Approximate values from a learned model for known or invented materials (not first-principles results)

| Formula | Space group | Functional | Remark | Result |
|---|---|---|---|---|
| ML PtS2/Ru (10-10) interface | - | ML-r2SCAN+rVV10 with HSE06 band edges | this method failed a lab check | electron barrier 1.60 eV |
| HgNi2HfS2O3 | No. 1 | ML-HSE06 | - | predicted band gap 1.92 eV |